Machine-learning estimates, not calculations

film of Ba<sub>3</sub>P<sub>4</sub> (010) [Fdd2] on SrZn<sub>2</sub>P<sub>2</sub> (10-11) [P-3m1]
functional: estimated r²SCAN+rVV10
W<sub>sep</sub>: 0.69 J/m2

film of TiSb<sub>2</sub> (110) [I4/mcm] on LuPO<sub>4</sub> (110) [I4<sub>1</sub>/amd]
functional: estimated r²SCAN+rVV10
remark: this method failed a lab check: work of separation
W<sub>sep</sub>: 1.14 J/m2

P-3m1 PtS2(0001) on R-3m Bi2Te2S(0001)
functional: estimated r²SCAN+rVV10
W<sub>sep</sub>: 0.27 J/m2

film of Gd<sub>2</sub>BiO<sub>2</sub> (103) [I4/mmm] on Ba<sub>2</sub>BiSbO<sub>6</sub> (11-20) [R-3]
functional: estimated r²SCAN+rVV10
remark: this method failed a lab check: work of separation
W<sub>sep</sub>: 1.33 J/m2

film of Ir (110) [Fm-3m] on CoSn (20-21) [P6/mmm]
functional: estimated r²SCAN+rVV10
W<sub>sep</sub>: 3.86 J/m2

film of V<sub>2</sub>C (111) [Pbcn] on GaSb (110) [F-43m]
functional: estimated r²SCAN+rVV10
remark: this method failed a lab check: work of separation
W<sub>sep</sub>: 2.42 J/m2

Fd-3m MgCu2(110) on P6222 NbGe2(10-10)
functional: estimated r²SCAN+rVV10
W<sub>sep</sub>: 3.11 J/m2

P63/mmc V2GaC(0001) on P6/mmm AlB2(0001)
functional: estimated r²SCAN+rVV10
W<sub>sep</sub>: 6.37 J/m2